# ML estimates for real and hypothetical materials (not simulated directly)

We ran ML-r2SCAN+rVV10 on 75HfO2·10.4SiO2·10.4ZrO2·4.2Ta2O5 glass (remark: a learned potential made the glass) and found that its mean cationic coordination number ⟨CN⟩ is 6.1.

We ran ML-r2SCAN+rVV10 on 65GeO2·28ZrO2·7TiO2 glass (remark: a learned potential made the glass) and found that its mean cationic coordination number ⟨CN⟩ is 4.8.

We ran ML-r2SCAN+rVV10 on 59.3Al2O3·17.7Y2O3·23SiO2 glass (remark: a learned potential made the glass) and found that its mean cationic coordination number ⟨CN⟩ is 4.8.

When 62La2O3·38Al2O3 glass is calculated with ML-r2SCAN+rVV10 (remark: a learned potential made the glass), the mean cationic coordination number ⟨CN⟩ is 5.8.

We ran ML-r2SCAN+rVV10 on amorphous Si43In27Zr15Sn15 oxide (remark: a learned potential made the glass) and found that its mean cationic coordination number ⟨CN⟩ is 5.0.

When 65.1Ta2O5·18.3Nb2O5·16.5TiO2 glass is calculated with ML-r2SCAN+rVV10 (remark: a learned potential made the glass), the mean cationic coordination number ⟨CN⟩ is 5.6.

We ran ML-r2SCAN+rVV10 on amorphous Si57Zr30Al13 oxide (remark: a learned potential made the glass) and found that its mean cationic coordination number ⟨CN⟩ is 4.6.

When 74.2MgO·13.2Nb2O5·12.6P2O5 glass is calculated with ML-r2SCAN+rVV10 (remark: a learned potential made the glass), the mean cationic coordination number ⟨CN⟩ is 5.0.

We ran ML-r2SCAN+rVV10 on 80.2HfO2·19.8P2O5 glass (remark: a learned potential made the glass) and found that its mean cationic coordination number ⟨CN⟩ is 5.5.

When amorphous Si63Al24B10La3 oxide is calculated with ML-r2SCAN+rVV10 (remark: a learned potential made the glass), the mean cationic coordination number ⟨CN⟩ is 4.0.

We ran ML-r2SCAN+rVV10 on 92.5HfO2·7.5Al2O3 glass (remark: a learned potential made the glass) and found that its mean cationic coordination number ⟨CN⟩ is 6.2.

When amorphous Zn69Zr23Ga8 oxide is calculated with ML-r2SCAN+rVV10 (remark: a learned potential made the glass), the mean cationic coordination number ⟨CN⟩ is 4.7.

When 46.8HfO2·36.3SiO2·12.9Lu2O3·4.1Nb2O5 glass is calculated with ML-r2SCAN+rVV10 (remark: a learned potential made the glass), the mean cationic coordination number ⟨CN⟩ is 5.5.

When 34.5Ta2O5·56.1GeO2·9.4Ga2O3 glass is calculated with ML-r2SCAN+rVV10 (remark: a learned potential made the glass), the mean cationic coordination number ⟨CN⟩ is 4.9.

When 63HfO2·23ZrO2·14SrO glass is calculated with ML-r2SCAN+rVV10 (remark: a learned potential made the glass), the mean cationic coordination number ⟨CN⟩ is 6.5.

When amorphous Sn73Si21W6 oxide is calculated with ML-r2SCAN+rVV10 (remark: a learned potential made the glass), the mean cationic coordination number ⟨CN⟩ is 5.4.